- HfGa2/BAs (110): ML-DFT-r2SCAN interfacial energy σ 1.1 J/m2
- Nb3Pb/BeTe (001): ML-DFT-r2SCAN interfacial energy σ 0.7 J/m2
- ZrGa/O-terminated diamond (001): ML-DFT-r2SCAN interfacial energy σ -4.8 J/m2
- ScNi/Si (001): ML-DFT-r2SCAN interfacial energy σ -0.6 J/m2
- ZrCr2/ZnS (001): ML-DFT-r2SCAN interfacial energy σ -0.2 J/m2
- Nb3Sn/AlGaAs2 (110): ML-DFT-r2SCAN interfacial energy σ 0.8 J/m2
- Al/O-terminated diamond (111): ML-DFT-r2SCAN interfacial energy σ -7.0 J/m2
- Hf/In2AsP (001): ML-DFT-r2SCAN interfacial energy σ -1.0 J/m2
- NiAl/4H-SiC (000-1): ML-DFT-r2SCAN interfacial energy σ 2.1 J/m2
- YAg/ZnO (0001): ML-DFT-r2SCAN interfacial energy σ -5.1 J/m2
- YRh5/ZnTe (001): ML-DFT-r2SCAN interfacial energy σ -0.4 J/m2
- Er3Si5/AlGaSb2 (110): ML-DFT-r2SCAN interfacial energy σ 0.2 J/m2
- CoGa/ZnSe (110): ML-DFT-r2SCAN interfacial energy σ 1.0 J/m2
- Pt3Zn/c-BN (001): ML-DFT-r2SCAN interfacial energy σ 4.3 J/m2
- Er3Si5/GaN (10-10): ML-DFT-r2SCAN interfacial energy σ 0.1 J/m2
- LaOs2/Si (110): ML-DFT-r2SCAN interfacial energy σ -0.8 J/m2
- Co/InAs (110): ML-DFT-r2SCAN interfacial energy σ 1.7 J/m2
- Ti2AlC/ZnSe (110): ML-DFT-r2SCAN interfacial energy σ -0.6 J/m2
- Mo2B/InP (110): ML-DFT-r2SCAN interfacial energy σ 1.4 J/m2
- Y3Si5/c-BN (110): ML-DFT-r2SCAN interfacial energy σ 2.8 J/m2
- ZrW2/CdZnTe2 (001): ML-DFT-r2SCAN interfacial energy σ 0.7 J/m2
- C49-TiSi2/CdTe (001): ML-DFT-r2SCAN interfacial energy σ 0.8 J/m2
- Pt2Ga3 on c-BN(001): ML-DFT-r2SCAN interfacial energy σ 4.4 J/m2
- LaSn3/CdTe (110): ML-DFT-r2SCAN interfacial energy σ -0.2 J/m2
- Re3B/Si (110), with Ag segregation: ML-DFT-r2SCAN interfacial energy σ 1.3 J/m2
- Ti2N/AlSb (001): ML-DFT-r2SCAN interfacial energy σ 1.1 J/m2
- MgAg/GaAs (001): ML-DFT-r2SCAN interfacial energy σ 0.5 J/m2
- V5Si3/ZnTe (001): ML-DFT-r2SCAN interfacial energy σ 1.7 J/m2
- AgZn on AlP(110): ML-DFT-r2SCAN interfacial energy σ 1.0 J/m2
- CrB/Ga2AsP (110): ML-DFT-r2SCAN interfacial energy σ 2.1 J/m2
- Hf2Ni/Ge (110): ML-DFT-r2SCAN interfacial energy σ 0.0 J/m2
- HfSi/AlGaAs2 (110): ML-DFT-r2SCAN interfacial energy σ 1.0 J/m2